According to ML-r²SCAN+U, Lu2MgNiO6 (space group #14) has a hole mass of 4 m_e.